Estimated by a model fitted to DFT

At the estimated r2SCAN+rVV10 level, Pd13Te3 (100) [Fd-3m] on top of LaTe (100) [Fm-3m] shows a work of separation per unit area of 2.32 J/m².